Surrogate-model predictions

| Formula | Theory | Remark | Interfacial work of separation [J/m²] |
|---|---|---|---|
| P63/mmc Ti3AlC2(0001) on F-43m AlP(111)A | estimated r²SCAN+rVV10 | this method failed a lab check: work of separation | 3.15 |
| Ni<sub>3</sub>Sn<sub>4</sub> (100) (C2/m) covered by W (110) (Im-3m) | estimated r²SCAN+rVV10 | - | 3.54 |
| YSi (001) (Cmcm) covered by Sc<sub>5</sub>Si<sub>3</sub> (10-10) (P6<sub>3</sub>/mcm) | estimated r²SCAN+rVV10 | - | 2.13 |
| MgBe<sub>2</sub>N<sub>2</sub> (0001) (P-3m1) covered by 6H SiC (0001)B | estimated r²SCAN+rVV10 | - | 2.55 |
| CuBr (110) (F-43m) covered by TaNi<sub>2</sub> (001) (I4/mmm) | estimated r²SCAN+rVV10 | this method failed a lab check: work of separation | 1.91 |
| C2/m Ni3Sn4(100) on P-3m1 MgI2(01-11) | estimated r²SCAN+rVV10 | this method failed a lab check: work of separation | 0.82 |
| YB<sub>6</sub> (110) (Pm-3m) covered by PdAs<sub>2</sub> (110) (Pa-3) | estimated r²SCAN+rVV10 | - | 1.99 |
| CdS (10-10) (P6<sub>3</sub>mc) covered by KAgO (110) (I4/mmm) | estimated r²SCAN+rVV10 | - | 0.45 |
| CoAl (110) bonded to Mg-terminated KMgF<sub>3</sub> (001) (cubic perovskite type) | estimated r²SCAN+rVV10 | this method failed a lab check: a work of adhesion's change between two substrates | 0.5 |
| Na<sub>2</sub>O (111) (Fm-3m) covered by Ca (110) (Fm-3m) | estimated r²SCAN+rVV10 | this method failed a lab check: work of separation | 0.81 |
| Nb<sub>3</sub>Te (110) (Pm-3n) covered by NbPd<sub>3</sub> (112) (I4/mmm) | estimated r²SCAN+rVV10 | - | 4.4 |
| MgBe<sub>2</sub>N<sub>2</sub> (0001) (P-3m1) covered by Nb<sub>2</sub>C (201) (Pnma) | estimated r²SCAN+rVV10 | this method failed a lab check: work of separation | 2 |
| Co<sub>2</sub>B (101) (I4/mcm) covered by Fe<sub>2</sub>B (211) (I4/mcm) | estimated r²SCAN+rVV10 | - | 4.27 |
| Ir (001) bonded to AlPO<sub>4</sub> (10−12) (berlinite type) | estimated r²SCAN+rVV10 | this method failed a lab check: a work of adhesion's change between two substrates | 0.94 |
| Pm-3m YbHg(110) on Im-3m Nb(110) | estimated r²SCAN+rVV10 | - | 2.5 |
| V<sub>3</sub>Si (110) (Pm-3n) covered by Ta<sub>2</sub>N (0001) (P-31m) | estimated r²SCAN+rVV10 | - | 5.04 |